Properties predicted by machine learning:

Q: What does ML-hybrid DFT (HSE06) give for a Mg(Ga) center in Ga2Ca3P4 (C2/c, #15) (remark: further charges may be stable)?
A: The charge-state transition level (0/1-) referenced to the VBM is 0.00 eV.

Task: estimate the ML-r2SCAN+rVV10 with HSE06 band edges result for P on Se's site in MgZnSe2 (Cm) (remark: further charges may be stable).
Answer: charge-state transition level (0/1-) referenced to the VBM 0.93 eV

Q: What does ML-hybrid DFT (HSE06) give for Cr on Bi's site in Sr2MgBiSb (Cmc21) (remark: further charges may be stable)?
A: The charge-state transition level (0/1-) referenced to the VBM is 0.55 eV.

Task: estimate the ML-DD-RSH-CAM result for a V(As) center in BeGeAsP (Cc, #9) (remark: further charges may be stable).
Answer: charge-state transition level (0/1-) referenced to the VBM 0.90 eV

Q: What does ML-DD-RSH-CAM give for an As(S) center in SnMgAg2S4 (I-42m, #121) (remark: further charges may be stable)?
A: The charge-state transition level (0/1-) referenced to the VBM is 1.61 eV.

Q: What does ML-hybrid DFT (HSE06) give for a B(Si) center in Al2SiO5 (P-1, #2) (remark: further charges may be stable)?
A: The charge-state transition level (0/1-) referenced to the VBM is 1.56 eV.

Task: estimate the ML-r2SCAN with HSE06 band edges result for a Lu(Ga) center in Ga3Sr2P4N3 (P63mc, #186) (remark: further charges may be stable).
Answer: charge-state transition level (0/1-) referenced to the VBM 1.73 eV

Task: estimate the ML-hybrid DFT (HSE06) result for N on S's site in BaGd2S4 (Pnma) (remark: further charges may be stable).
Answer: charge-state transition level (0/1-) referenced to the VBM 0.72 eV

Q: What does ML-r2SCAN with HSE06 band edges give for a S(Se) center in Pt2TlSe3 (P-3m1, #164) (remark: further charges may be stable)?
A: The charge-state transition level (0/1-) referenced to the VBM is 1.15 eV.

Task: estimate the ML-r2SCAN with HSE06 band edges result for a Ga(Ge) center in ordered BeGeAs0.5P1.5 (C2, #5) (remark: further charges may be stable).
Answer: charge-state transition level (0/1-) referenced to the VBM 0.03 eV

Q: What does ML-DD-RSH-CAM give for Fe on Mg's site in Mg3Te2Se (Cc) (remark: further charges may be stable)?
A: The charge-state transition level (0/1-) referenced to the VBM is 3.22 eV.

Q: What does ML-hybrid DFT (HSE06) give for a Nb(Sn) center in tin telluride (SnTe) (Pnma, #62) (remark: further charges may be stable)?
A: The charge-state transition level (0/1-) referenced to the VBM is 0.50 eV.

Q: What does ML-r2SCAN with HSE06 band edges give for a N(i) center in HoK3N2 (P-3m1, #164) (remark: further charges may be stable; 4f levels left out)?
A: The charge-state transition level (0/1-) referenced to the VBM is 1.46 eV.

Task: estimate the ML-r2SCAN with HSE06 band edges result for a Se(I) center in C5H3NI2 (Fmm2, #42) (remark: further charges may be stable).
Answer: charge-state transition level (0/1-) referenced to the VBM 1.77 eV

Q: What does ML-hybrid DFT (HSE06) give for K vacancy in KCa2W2ReO12 (C2/c) (remark: further charges may be stable)?
A: The charge-state transition level (0/1-) referenced to the VBM is 0.87 eV.

Q: What does ML-r2SCAN+rVV10 with HSE06 band edges give for Te on Zn's site in CaZn2Te3 (Cc) (remark: further charges may be stable)?
A: The charge-state transition level (0/1-) referenced to the VBM is 1.38 eV.